Learned estimates of DFT results (not calculations).

AgInP₂Se₆ bilayer | ML-r2SCAN+rVV10 (remark: this method failed a lab check) | work of separation 0.266 J/m2
ThLaTe₆ bilayer | ML-r2SCAN+rVV10 (remark: this method failed a lab check) | work of separation 0.364 J/m2
bilayer Ca(OH)2 | ML-r2SCAN+rVV10 (remark: this method failed a lab check) | work of separation 0.461 J/m2
bilayer Na2Zr(OH)6 | ML-r2SCAN+rVV10 (remark: this method failed a lab check) | work of separation 0.453 J/m2
bilayer Pt2SbTe2 | ML-r2SCAN+rVV10 (remark: this method failed a lab check) | work of separation 0.559 J/m2
HfCo₂Te₂ bilayer | ML-r2SCAN+rVV10 (remark: this method failed a lab check) | work of separation 0.374 J/m2
Pb₃Mo₂S₆ bilayer | ML-r2SCAN+rVV10 (remark: this method failed a lab check) | work of separation 0.401 J/m2
bilayer GeAsSe | ML-r2SCAN+rVV10 (remark: this method failed a lab check) | work of separation 0.272 J/m2
bilayer CoI2 | ML-r2SCAN+rVV10 (remark: this method failed a lab check) | work of separation 0.217 J/m2
bilayer LuBr3 | ML-r2SCAN+rVV10 (remark: this method failed a lab check) | work of separation 0.180 J/m2
YS₃ bilayer | ML-r2SCAN+rVV10 (remark: this method failed a lab check) | work of separation 0.328 J/m2
bilayer Nb2MoS6 | ML-r2SCAN+rVV10 (remark: this method failed a lab check) | work of separation 0.372 J/m2